These calculated values have been blurred a little, so none is exact.

The transition level above valence band (+3/+2) obtained with approximate PBE0 for the N_O-Y_Hf associate in ordered Hf0.5Zr0.5O2 (Pc, #7, long-range-ordered alloy) is about 1.70 eV.
Approximate r²SCAN puts the transition level above valence band (+4/+2) for the Ga_Mg-N_O associate in magnesium oxide MgO (remark: Ga_Mg–N_O(+4) may not be converged) at -1.33 eV.
The transition level above valence band (+2/+1) obtained with approximate r²SCAN for the S_As-Si_Ga associate in gallium arsenide GaAs is about 0.56 eV.
Based on approximate r²SCAN, the transition level above valence band (0/-1) for Si on Hf's site next to Ti on Hf's site in HfO2 (Pca21) is estimated at 3.15 eV.
